{"formula": "intermetallic SrPtIn₄", "sg": "No. 51", "case": "(100) slab", "xc": "ML-r2SCAN", "work function [eV]": 3.93}
{"formula": "Ca3CoNi2Sn6", "sg": "C2", "case": "(100) surface", "xc": "ML-r2SCAN", "work function [eV]": 3.74}
{"formula": "intermetallic MnIrMg₂", "sg": "No. 12", "case": "(101̄) slab", "xc": "ML-r2SCAN", "work function [eV]": 3.49}
{"formula": "intermetallic Au₅Ga", "sg": "No. 12", "case": "(001) slab", "xc": "ML-r²SCAN+rVV10", "work function [eV]": 4.93}
{"formula": "intermetallic V₅Cr₃", "sg": "No. 123", "case": "(114) slab", "xc": "ML-r²SCAN+rVV10", "work function [eV]": 4.04}
{"formula": "strontium platinum silicide SrPt₂Si₂", "sg": "No. 129", "case": "(100) slab", "xc": "ML-r2SCAN", "work function [eV]": 3.76}
{"formula": "N1 Sb1 Sm2", "sg": "No. 194", "case": "(101̄0) slab", "xc": "ML-r2SCAN", "work function [eV]": 3.54}
{"formula": "copper silicide Cu₂Si", "sg": "No. 225", "case": "(331) slab", "xc": "ML-r2SCAN", "work function [eV]": 4.66}
{"formula": "hafnium niobium molybdenum nitride HfNbMo₂N₄", "sg": "No. 12", "case": "(101̄) slab", "xc": "ML-r2SCAN", "work function [eV]": 3.03}
{"formula": "vanadium germanide V₆Ge₅", "sg": "No. 72", "case": "(010) slab", "xc": "ML-r²SCAN+rVV10", "work function [eV]": 4.59}
{"formula": "intermetallic Ta₅Mo", "sg": "No. 123", "case": "(113) slab", "xc": "ML-r2SCAN", "work function [eV]": 4.37}
{"formula": "Pt3Se", "sg": "Pnma", "case": "(230) surface", "xc": "ML-r2SCAN", "work function [eV]": 5.22}
{"formula": "YCuAlP", "sg": "R3m", "case": "(01-12) surface", "xc": "ML-r²SCAN+D4", "work function [eV]": 3.73}
{"formula": "Ca2AlPt4", "sg": "I4/mmm", "case": "(100) surface", "xc": "ML-r2SCAN", "work function [eV]": 3.78}
{"formula": "intermetallic Ru₂VIn", "sg": "No. 123", "case": "(113) slab", "xc": "ML-r2SCAN", "work function [eV]": 4.31}
{"formula": "intermetallic SrLaAgSn", "sg": "No. 216", "case": "(100) slab", "xc": "ML-r2SCAN", "work function [eV]": 3.08}
{"formula": "niobium nickel germanide NbNi₉Ge₂", "sg": "No. 123", "case": "(103) slab", "xc": "ML-LDA", "work function [eV]": 5.05}
{"formula": "Ge3 N1 Sc5", "sg": "No. 130", "case": "(101) slab", "xc": "ML-PBEsol", "work function [eV]": 3.57}
{"formula": "scandium tin telluride Sc₂SnTe", "sg": "No. 63", "case": "(110) slab", "xc": "ML-r2SCAN", "work function [eV]": 3.69}
{"formula": "lithium nickel rhodium hydride LiNi₆RhH₁₀", "sg": "No. 65", "case": "(010) slab", "xc": "ML-LDA", "work function [eV]": 4.41}
{"formula": "Ac3Ir4P4", "sg": "Immm", "case": "(100) surface", "xc": "ML-r2SCAN", "work function [eV]": 3.47}
{"formula": "Zr2MnV12Cu19", "sg": "R3m", "case": "(11-20) surface", "xc": "ML-r2SCAN", "work function [eV]": 4.30}
{"formula": "intermetallic Ni₈Ir₂Sn", "sg": "No. 12", "case": "(511̄) slab", "xc": "ML-r2SCAN", "work function [eV]": 4.98}
{"formula": "LiCoAl2", "sg": "Fm-3m", "case": "(211) surface", "xc": "ML-r2SCAN", "work function [eV]": 3.74}